Estimates for ideal, clean interfaces

With ML-predicted r2SCAN+rVV10, we obtain for I4/mcm Co2B(101) on Pnma Ca2Sn(100) (remark: this method failed a lab check: work of separation) an interfacial work of separation of 1.9 J m⁻².

With ML-predicted r2SCAN+rVV10, we obtain for a hexagonal MgB2(0001)/orthorhombic K2PtS2(011) junction (remark: this method failed a lab check: work of separation) an interfacial work of separation of 0.7 J m⁻².

With ML-predicted r2SCAN+rVV10, we obtain for R-3m RbDyO2(10-14) on F-43m TiPtGe(110) an interfacial work of separation of 1.5 J m⁻².

With ML-predicted r2SCAN+rVV10, we obtain for an orthorhombic Pd3Te2(010)/α-Pt2Si(100) junction an interfacial work of separation of 2.3 J m⁻².

Calculations on a cubic Ti2C(100)/cubic NdSe(100) junction with ML-predicted r2SCAN+rVV10 yield an interfacial work of separation of 1.9 J m⁻².

With ML-predicted r2SCAN+rVV10, we obtain for a monoclinic AlNbO4(001)/tetragonal LaOBr(001) junction an interfacial work of separation of 0.3 J m⁻².

Calculations on a hexagonal AuSn(0001)/cubic CdSe(111)A junction with ML-predicted r2SCAN+rVV10 (remark: this method failed a lab check: work of separation) yield an interfacial work of separation of 1.2 J m⁻².

With ML-predicted r2SCAN+rVV10, we obtain for Pm-3m TiRe(110) on Pm-3m VTc(111) an interfacial work of separation of 5 J m⁻².

Calculations on a bcc Na(110)/L12 VIr3(100) junction with ML-predicted r2SCAN+rVV10 yield an interfacial work of separation of 1.8 J m⁻².

Calculations on a hexagonal Nb3S4(10-10)/tetragonal W5Si3(110) junction with ML-predicted r2SCAN+rVV10 yield an interfacial work of separation of 2 J m⁻².

Calculations on an orthorhombic Zr2Se(010)/monazite-type LaVO4(010) junction with ML-predicted r2SCAN+rVV10 (remark: this method failed a lab check: work of separation) yield an interfacial work of separation of 1.5 J m⁻².

With ML-predicted r2SCAN+rVV10, we obtain for a B2 VTc(110)/C-type Ho2O3(110) junction (remark: this method failed a lab check: work of separation) an interfacial work of separation of 2 J m⁻².

With ML-predicted r2SCAN+rVV10, we obtain for a ZrSi2-type HfGe2(010)/cubic PtSn2(110) junction an interfacial work of separation of 1.9 J m⁻².

Calculations on Cmcm ScSi(001) on Fm-3m Co2MnSi(111) with ML-predicted r2SCAN+rVV10 yield an interfacial work of separation of 3.7 J m⁻².

Calculations on a hexagonal Nb3S4(10-10)/B2 ErMg(110) junction with ML-predicted r2SCAN+rVV10 yield an interfacial work of separation of 2.3 J m⁻².

Calculations on P-6m2 TaN(10-11) on P63/mmc Co(10-10) with ML-predicted r2SCAN+rVV10 yield an interfacial work of separation of 5.1 J m⁻².